ML estimates for known or invented materials

ML-r²SCAN+rVV10 gives yttrium thulium tantalum sulfide (YTm6TaS10) (No. 10) an enthalpy of formation of -2.22 eV/atom.